1. ZnTi<sub>8</sub>O<sub>16</sub> (#1): ML-r²SCAN+U shifted to the HSE06 gap direct absorption edge (α = 10 μm⁻¹) 1.5 eV